An Ag-site vacancy in AgZn<sub>2</sub>AlSe<sub>4</sub> (No. 121) was studied in ML-DD-RSH-CAM (remark: further charges may be stable), where its transition level ε(0/−1) measured down from the CBM equals 2.22 eV.
A Hf-site vacancy in TiHfO<sub>4</sub> (No. 8) (in the growth limit that most favours this defect) was studied in ML-r2SCAN with HSE06 band edges (remark: further charges may be stable), where its energy of formation for net charge +1 with the electron chemical potential at the VBM equals 5.26 eV.
Within ML-r2SCAN, ScTa<sub>4</sub>W<sub>4</sub>Sn (No. 160) is found to have a Young's modulus E of 207 GPa.
Y4ZrNi5 (P4/mmm) was studied in ML-r2SCAN, where its magnetization M equals 0.001 μ_B/atom.